Provenance: each value below was estimated by a machine-learned model emulating the named method, and none was calculated or measured. Some random noise has been added.

What does ML-predicted hybrid DFT (HSE06) give for the complex binding energy (neutral pair from neutral constituents, positive if bound) of a pair made of a Ca-for-Zn substitution and a N-for-Se substitution in zinc-blende ZnSe (F-43m, No. 216)? 1.4 eV.
When a chromium–sodium defect pair (CrMo–NaMo) in 2H-MoS2 is treated with ML-predicted hybrid DFT (HSE06), the binding energy (positive if they attract) (between neutral defects) is about 0.7 eV.
If you need the binding energy for neutral defects (positive if bound) for the complex formed by a N interstitial and a Zn interstitial (N(i)–Zn(i)) in GaSb, ML-predicted hybrid DFT (HSE06) gives about 2.38 eV.
Turning to vanadium on Ga's site next to interstitial Zn in InGaZnO4 (P2/m, an ordered alloy), the ML-predicted hybrid DFT (HSE06) pair binding energy (> 0 is attractive) for neutral pair from neutral constituents amounts to about -0.4 eV.
Result for Br on Te's site next to interstitial Nb in ZnTe (F-43m), ML-predicted hybrid DFT (HSE06) level, pair binding energy for neutral pair from neutral constituents (positive if bound): 0.37 eV.
For a platinum interstitial defect complexed with a cobalt interstitial defect in cuprite (Cu2O), ML-predicted hybrid DFT (HSE06) gives the pairing energy (positive means attraction) for neutral defects as about 1.99 eV.
With exchange and correlation described by ML-predicted hybrid DFT (HSE06), the E<sub>b</sub> (positive if bound) for neutral pair from neutral constituents for cadmium on the gallium site neighboring scandium in an interstitial position in InGaZnO<sub>4</sub> (P2/m, chemically ordered alloy) is about 3.7 eV.
For the pairing energy for neutral defects (positive if bound) for As on Te's site next to Sc on Cd's site in zinc-blende CdTe (F-43m), the ML-predicted hybrid DFT (HSE06) value is 1.8 eV.
With ML-predicted hybrid DFT (HSE06), the binding energy (positive if they attract) (between neutral defects) for a vacancy of O next to interstitial Zn in rutile TiO2 (P42/mnm) is -0.1 eV.
For the Cl_{O}-Sb_{O} associate in cubic Y2O3 (No. 206), the ML-predicted hybrid DFT (HSE06) binding energy (positive if they attract) (between neutral defects) is 3.0 eV.
The predicted Eb (positive if bound) for neutral pair from neutral constituents for a complex of interstitial Na and As replacing In (Naᵢ–As_In) in bixbyite In₂O₃, using ML-predicted hybrid DFT (HSE06), is about 0.50 eV.
In ML-predicted hybrid DFT (HSE06), the association energy (energy cost of separating the pair) for neutral pair from neutral constituents associated with the palladium–vacancy complex (Pdᵢ–V_Si) in sinoite (N₂OSi₂) is 7.7 eV.
In the case of the (Br_O + In_Ti) complex in anatase (TiO2), the complex binding energy (energy cost of separating the pair) for neutral pair from neutral constituents from ML-predicted hybrid DFT (HSE06) is about 3.56 eV.
For reference, the ML-predicted hybrid DFT (HSE06) E_bind for neutral pair from neutral constituents (energy cost of separating the pair) for Zr on Y's site next to interstitial Li in cubic Y2O3 (Ia-3) is 0.8 eV.
For Ruᵢ–Wᵢ in monoclinic zirconia, the pairing energy (neutral defects, isolated defects minus complex) expected from ML-predicted hybrid DFT (HSE06) is 0.5 eV.
This section concerns an indium atom occupying an yttrium lattice site next to an aluminum interstitial defect in C-type yttrium oxide, whose association energy (> 0 is attractive) for neutral defects in ML-predicted hybrid DFT (HSE06) is 1.6 eV.
At the ML-predicted hybrid DFT (HSE06) level, the binding energy (positive if bound) for neutral defects for interstitial Cr next to interstitial Pd in β-Ga2O3 (C2/m) is 1.3 eV.
The ML-predicted hybrid DFT (HSE06) functional places the complex binding energy (energy cost of separating the pair) for neutral defects for a complex of Sr incorporated on the Zn sublattice and an interstitial Pt atom in ZnSe at about 0.6 eV.
